Surrogate-model predictions

Compound, Theory, Remark, Result
CuAu(101) on Na2O(110) (antifluorite structure), ML-predicted r2SCAN+rVV10, this method failed a lab check: a work of adhesion's change between two substrates, reversible work per unit area to separate the interface into two free surfaces 1.01 J m⁻²
Pm-3m YMg(110) on Fm-3m TiC(100), ML-predicted r2SCAN+rVV10, -, work per unit area to separate the interface into two free surfaces 2.4 J m⁻²
Pt(111) in contact with rock salt-structured TiN(110), ML-predicted r2SCAN+rVV10, "this method has passed no lab check, and failed one on pairs that react", reversible work per unit area to separate the interface into two free surfaces 4.02 J m⁻²
Fm-3m Cu(110) on a R-3c LaCuO3(01-12) substrate, ML-predicted r2SCAN+rVV10, -, work per unit area to separate the interface into two free surfaces 3.06 J m⁻²
Fm-3m K2O(111) on R-3m Al4C3(0001), ML-predicted r2SCAN+rVV10, -, work per unit area to separate the interface into two free surfaces 0.33 J m⁻²
Pnnm NiSb2(101) on an I4/mmm Sr3Ti2O7(001) substrate, ML-predicted r2SCAN+rVV10, this method failed a lab check: work of separation, work per unit area to separate the interface into two free surfaces 0.53 J m⁻²
P6_3/mmc NbSe2(0001) on a P2_1 Te2O5(100) substrate, ML-predicted r2SCAN+rVV10, this method failed a lab check: work of separation, work per unit area to separate the interface into two free surfaces 0.39 J m⁻²
I4/mcm Pt3Ge(101) on a Pnnm FeP2(010) substrate, ML-predicted r2SCAN+rVV10, this method failed a lab check: work of separation, work per unit area to separate the interface into two free surfaces 2.86 J m⁻²
R32 Ni3S2(01-12) on a Fm-3m SrF2(110) substrate, ML-predicted r2SCAN+rVV10, this method failed a lab check: work of separation, work per unit area to separate the interface into two free surfaces 0.69 J m⁻²
P2_12_12_1 BaGeO3(001) on a Pnma SnSe(100) substrate, ML-predicted r2SCAN+rVV10, -, work per unit area to separate the interface into two free surfaces 0.5 J m⁻²
Pnnm CrB4(101) on P4/nmm WO3(001), ML-predicted r2SCAN+rVV10, this method failed a lab check: work of separation, work per unit area to separate the interface into two free surfaces 1.5 J m⁻²
Fm-3m SrTe(100) on a P-4m2 HgCdTe2(001) [zincblende (100)] substrate, ML-predicted r2SCAN+rVV10, -, work per unit area to separate the interface into two free surfaces 0.51 J m⁻²
Fm-3m Cu(110) on a P4/mbm Hf3Si2(100) substrate, ML-predicted r2SCAN+rVV10, -, work per unit area to separate the interface into two free surfaces 3.91 J m⁻²
P6_3/mmc Os(0001) on a Fm-3m Cs2PbCl6(111) substrate, ML-predicted r2SCAN+rVV10, this method failed a lab check: work of separation, work per unit area to separate the interface into two free surfaces 1.56 J m⁻²
P4/mmm FeNi(100) on a Cmcm HfGe2(021) substrate, ML-predicted r2SCAN+rVV10, -, work per unit area to separate the interface into two free surfaces 3.44 J m⁻²
Pm-3m MgPd(110) on an I-4 Ni3P(100) substrate, ML-predicted r2SCAN+rVV10, -, work per unit area to separate the interface into two free surfaces 2.76 J m⁻²
Fm-3m K2S(111) on a Pm-3m LaAlO3(110) substrate, ML-predicted r2SCAN+rVV10, -, work per unit area to separate the interface into two free surfaces 0.37 J m⁻²
P4/mmm MnGa(001) on a Fm-3m LaS(100) substrate, ML-predicted r2SCAN+rVV10, -, work per unit area to separate the interface into two free surfaces 1.6 J m⁻²
Fm-3m PbS(110) on a P6_3/mmc InGaO3(11-20) substrate, ML-predicted r2SCAN+rVV10, -, work per unit area to separate the interface into two free surfaces 0.91 J m⁻²
F-43m LiAlGe(110) on a Fm-3m NaBr(100) substrate, ML-predicted r2SCAN+rVV10, -, work per unit area to separate the interface into two free surfaces 0.43 J m⁻²
Cmcm TiSi2(010) on a Fm-3m Na2Te(110) substrate, ML-predicted r2SCAN+rVV10, this method failed a lab check: work of separation, work per unit area to separate the interface into two free surfaces 0.94 J m⁻²
Immm Ti3B4(001) on a P6_3/mcm Ti5Si3(10-11) substrate, ML-predicted r2SCAN+rVV10, -, work per unit area to separate the interface into two free surfaces 3.71 J m⁻²
Ti(0001) in contact with cubic perovskite-structured KTaO3(110), ML-predicted r2SCAN+rVV10, this method failed a lab check: a work of adhesion's change between two substrates, reversible work per unit area to separate the interface into two free surfaces 2.38 J m⁻²
I4/mmm WSi2(001) on a P2_1/c Co2Al9(001) substrate, ML-predicted r2SCAN+rVV10, -, work per unit area to separate the interface into two free surfaces 3.71 J m⁻²